Estimates from a network trained on simulations for real and hypothetical materials:

| Compound | Method | Remark | Valence offset (film less substrate) [eV] |
|---|---|---|---|
| KHoS$_{2}$(10$\bar{1}$1)/CaS(100) stack | ML-r2SCAN+rVV10 with HSE06 band edges | 4f levels left out | -0.25 |
| ThCl$_{4}$(001)/ZrSiO$_{4}$(110) stack | ML-r2SCAN+rVV10 with HSE06 band edges | - | 1.18 |